Estimates, from a fitted model

ML-estimated c-axis lattice constant [ångströms]
Pr2SnI2 (R-3m, no. 166): 22.2
KPdC2 (P42/mmc, no. 131): 5.9
MnAgSb (P4/nmm, no. 129): 7.2
Ba1.8Ca1.2Ga2O6 (I4/mmm, no. 139): 18.3
B2FeO2 (I4/mmm, no. 139): 9.0
AgSbCu3O6 (R-3c): 14.4
Yb4Si2Se3O7 (I41/amd, no. 141): 8.8
Y2Au7 (P63/mmc, no. 194): 5.7
W0.92Mo0.08C (P-6m2): 4.06
K3YbSi2S7 (P63/mcm, no. 193): 10.1
Mg4GaAs12S12Br (P31c, no. 159): 14.0
K2NdP2 (P4/nmm, no. 129): 12.4
SiCrF6 (I4/mmm): 12.5
YbBi5Ru (P4/mmm): 8.0
NdRu2Mg2C (I4/mmm, no. 139): 7.5
K2CdSiTe4 (I-42m): 7.6
Gd2Ga7Ni (I4/mmm, no. 139): 11.8
ErCoB4 (P6/mmm): 4.86
Cs2ZnO2 (I4/mmm, no. 139): 11.7
CeNi4Ga (P6/mmm, no. 191): 4.60
Co3TiC12BrO12 (P63, no. 173): 9.4
Ce2Ir7B3 (P6/mmm, no. 191): 6.3
Li2FeNiF7 (P3121, no. 152): 10.6
LaCo0.45Ni0.55O3 (R-3c, no. 167): 13.8
La2PdC2 (P-3m1, no. 164): 8.1
CuBO3 (P63cm, no. 185): 9.8
Ti0.05Hf0.95Te2 (P-3m1): 7.9
Y26Ru8In9 (P4/mbm, no. 127): 10.2
BaGd0.9Sc0.1Mn2O5 (P4/nmm, no. 129): 8.1
Eu5CoPb3 (P63/mcm, no. 193): 7.1
Au5InP (P4/mmm, no. 123): 8.3
In1.764Ga0.196Ni3.1Se1.18S0.72 (R-3m): 14.2